Estimated by a model fitted to DFT

* Al(111) on MoN(0001) (δ-MoN structure): ML-predicted r2SCAN+rVV10 (remark: this method has passed no lab check, and failed one on pairs that react) work of separation W_sep 3.09 J m-2
* Mg(0001) on a MoB₂(011̄2) (rhombohedral MoB₂ structure) substrate: ML-predicted r2SCAN+rVV10 (remark: this method has passed no lab check, and failed one on pairs that react) work of separation W_sep 2.6 J m-2
* cubic YH₂(111)/monoclinic Hf₂Te(001): ML-predicted r2SCAN+rVV10 work of separation W_sep 1.18 J m-2
* Al(111) on an Al₂SiO₅(101) (andalusite structure) substrate: ML-predicted r2SCAN+rVV10 (remark: this method failed a lab check: a work of adhesion's change between two substrates) work of separation W_sep 0.89 J m-2
* Pm-3m NdZn(100) on Pm-3m TbZn(110): ML-predicted r2SCAN+rVV10 work of separation W_sep 2.36 J m-2
* tetragonal TeO₂(101)/rhombohedral AgScO₂(011̄2): ML-predicted r2SCAN+rVV10 work of separation W_sep 0.65 J m-2
* hexagonal Mg(101̄1)/hexagonal SrAg₅(101̄0): ML-predicted r2SCAN+rVV10 work of separation W_sep 1.72 J m-2
* hexagonal Re(101̄0)/tetragonal Ti₂N(110): ML-predicted r2SCAN+rVV10 work of separation W_sep 4.85 J m-2
* trigonal ZrS₂(0001)/cubic RbHgF₃(100): ML-predicted r2SCAN+rVV10 work of separation W_sep 0.41 J m-2
* face-centered cubic Pd(100)/tetragonal CdGeAs₂(101): ML-predicted r2SCAN+rVV10 (remark: this method failed a lab check: work of separation) work of separation W_sep 2.46 J m-2
* tetragonal NaMgAs(001)/trigonal SnS₂(0001): ML-predicted r2SCAN+rVV10 work of separation W_sep 0.49 J m-2
* cubic FeNi₃(111)/cubic InP(111)B: ML-predicted r2SCAN+rVV10 (remark: this method failed a lab check: work of separation) work of separation W_sep 2.76 J m-2
* Ca(001) on a LiYF₄(101) (scheelite structure) substrate: ML-predicted r2SCAN+rVV10 (remark: this method failed a lab check: a work of adhesion's change between two substrates) work of separation W_sep 0.61 J m-2
* γ-Ni(100)/orthorhombic Pd₂B(101): ML-predicted r2SCAN+rVV10 work of separation W_sep 4.04 J m-2
* hexagonal La(0001)/cubic BeSe(110): ML-predicted r2SCAN+rVV10 (remark: this method failed a lab check: work of separation) work of separation W_sep 1.29 J m-2
* cubic HfC(100)/tetragonal TiGa₃(112): ML-predicted r2SCAN+rVV10 work of separation W_sep 2.14 J m-2